Output of a DFT surrogate for materials that may not exist (not first-principles results):

According to ML-r2SCAN meta-GGA, the (11-23) surface of MgIn2GeO6 (R3) has a surface energy of 1.45 J/m².
According to ML-r2SCAN+rVV10, glassy C49H45B6 (2.400 g/cm3) (remark: a learned potential made the glass) has a formation energy of 0.25 eV/atom.
At the ML-r2SCAN meta-GGA level, LaCu4Ag8 (I4/mmm) shows a phonon-limited resistivity at 300 K of 15.4 μΩ cm.
At the ML-r2SCAN meta-GGA level, ZrNb7Zn4Ni8 (I4/m) shows a shear modulus of 59 GPa.